Within ML-r²SCAN with HSE06's shift, amorphous Sn48Ge32W20 oxide (remark: a learned potential made the glass; this method failed a lab check) is found to have a predicted Tauc-plot optical bandgap of 3.66 eV. Se60Ge30S10 glass was studied in ML-r²SCAN with HSE06's shift (remark: a learned potential made the glass; this method failed a lab check), where its predicted Tauc-plot optical bandgap equals 1.72 eV.